Formula & Symmetry & Theory & Result \\
\hline
NiMnAs3 & R-3c & ML-DFT-r2SCAN & sound velocity vT (shear mode) 2.67 km s⁻¹ \\
CsK3P2O5 & Cm & ML-DFT-r2SCAN & volume 20.3 Å³/atom \\